These calculated values have been blurred a little, so none is exact.

The approximate r2SCAN+rVV10 result for the work of separation W_sep of In(101) on ScB2(10−11) (aluminium diboride structure) is about 1.6 J m-2.
The entry for a Pt2Si(101) [I4/mmm]/ZrSe3(001) [P21/m] Schottky contact (remark: this method failed a lab check: a barrier's change between two metals on one substrate) records the approximate r2SCAN+rVV10 with HSE06 band edges n-type Schottky barrier height as 0.6 eV.
Approximate r2SCAN (VASP, relaxed) | the tin dopant replacing silicon at site 1 of atomic plane 5 (coordinated by 4 Si) at the interface between silicon and amorphous Ti0.50Si0.50, sample 1 | ΦBn shift | -0.05 eV
Our approximate DFT (r2SCAN) estimate of the ΔE_seg (Si0.5Ge0.5 bulk → interface) for Ga substituting for Ge or Si at the interface between Si0.5Ge0.5 and the Ge(001) substrate (0.78×10¹⁴ per cm²) (remark: the alloy is an ordered stand-in) is about -0.1 eV.
With approximate r2SCAN+rVV10 with HSE06 band edges, the Ev(Zr3GeO8) - Ev(Mg2Ge) for the Zr3GeO8(101) [I-42m]/Mg2Ge(110) [Fm-3m] heterointerface is -4.2 eV.
Going by approximate hybrid DFT (HSE06), the ΔE_seg (In0.5Ga0.5P bulk → interface) for O substituting for As or P at the In0.5Ga0.5P/GaAs(001) interface (1.56×10¹⁴ per cm²) should be about 0.02 eV.
Approximate LDA (Quantum ESPRESSO, on a learned potential's structure) puts the energy of segregation per defect for the S-doped Cu Σ7(123) GB (interstitial positions 1 and 2 occupied) at -1.19 eV.
Evaluating the n-type Schottky barrier height for P6/mmm NbB2(11-20) on P21/c HfO2(10-1) (remark: this method failed a lab check: a barrier's change between two metals on one substrate) with approximate r2SCAN+rVV10 with HSE06 band edges gives about 2.2 eV.
For the Eb for Be_Ga^0 + In_Ga^0 -> (Be_Ga-In_Ga)^0 (energy released on pairing) of the Be_Ga–In_Ga pair in beta-gallia (C2/m), approximate DFT (r2SCAN) yields 0.26 eV.
The approximate DFT (r2SCAN) result for the ΔE_seg (Si0.5Ge0.5 bulk → interface) of In_Ge or In_Si at the Si0.5Ge0.5/Si(001) interface (1.69×10¹⁴ per cm²) (remark: the alloy is an ordered stand-in) is about 0.0 eV.
Note that the approximate r2SCAN+rVV10 with HSE06 band edges Ev(Cs2TeBr6) - Ev(Ge2Sb2Te5) for the Cs2TeBr6(111) [Fm-3m]/Ge2Sb2Te5(0001) [P-3m1] heterointerface is about -1.50 eV.
The table lists the approximate DFT (r2SCAN) acceptor level (0/-1) above Ev for the Cl_S–H_i pair in 2H-molybdenum(IV) sulfide as about 0.88 eV.
Question: For the junction between Cd0.9375Mg0.0625Se0.1875Te0.8125 and Cd0.9375Hg0.0625Te, coherently strained to (001)-oriented CdTe, what is the Ec(Hg0.0625Cd0.9375Te) - Ec(Cd0.9375Mg0.0625Se0.1875Te0.8125) in approximate HSE06 + SOC? Answer: -0.07 eV.
Note that the approximate hybrid DFT (HSE06) metastable double donor level (+2/+1) below Ec for the Ge_Ga–S_O pair in monoclinic gallia is 3.65 eV.
As for the V_O–H_i pair in sapphire (aluminium oxide) (remark: the atom fills the vacancy), the metastable donor level (+1/0) above Ev with approximate hybrid DFT (HSE06) comes out at 7.2 eV.
When the junction between Mg0.75Cd0.25S and Hg0.1875Zn0.1875Mg0.625S, coherently strained to (001)-oriented GaAs is treated with approximate HSE06 + SOC, the Ev(Cd0.25Mg0.75S) - Ev(Hg0.1875Zn0.1875Mg0.625S) is -0.10 eV.
